formula; theory; remark; result
glassy Si0.66Al0.32La0.02OxNy (N/(N+O) = 0.24); ML-HSE06; a learned potential made the glass; estimated bandgap with tail states 4.69 eV
glassy As27Ge5Sb16Se43Te9; ML-r2SCAN+D3; a learned potential made the glass; estimated Eg excluding tail states 1.47 eV
glassy Si0.57Al0.23Y0.2O1.785; ML-HSE06; a learned potential made the glass; estimated bandgap with tail states 5.80 eV
glassy Si0.66Al0.29Ta0.05O1.88; ML-HSE06; a learned potential made the glass; estimated bandgap with tail states 5.58 eV
amorphous Sb47Y29Mg24 oxynitride with 32% N; ML-HSE06; a learned potential made the glass; estimated bandgap with tail states 3.05 eV
glassy Si0.84Sc0.09Ti0.07O1.955; ML-r2SCAN; a learned potential made the glass; estimated bandgap with tail states 3.78 eV
glassy Se88Si12; ML-HSE06; a learned potential made the glass; estimated Eg excluding tail states 2.39 eV
glassy Ga24Te76; ML-r2SCAN+D3; a learned potential made the glass; estimated Eg excluding tail states 0.98 eV
amorphous Ge22Ga10Te35S33; ML-r2SCAN+D3; a learned potential made the glass; estimated Eg excluding tail states 1.24 eV
glassy Ge42Se45Te13; ML-r2SCAN+D3; a learned potential made the glass; estimated Eg excluding tail states 1.36 eV
amorphous Si62Y33Al5 oxide; ML-r2SCAN; a learned potential made the glass; estimated bandgap with tail states 4.71 eV
glassy Sn0.78La0.22O1.89; ML-r2SCAN; a learned potential made the glass; estimated bandgap with tail states 2.81 eV